Rough figures, taken from calculations and perturbed at random

Within approximate HSE06, a nearest-neighbor pair of Nb substituting for Hf and Al in place of one Hf atom in monoclinic HfO2 is found to have a 0/-1 charge-state transition energy above the VBM of 4.46 eV.
An interstitial O atom directly beside La substituting for Al in α-Al2O3 was studied in approximate HSE06, where its ε(+2/+1) referenced to the valence band edge equals 0.16 eV.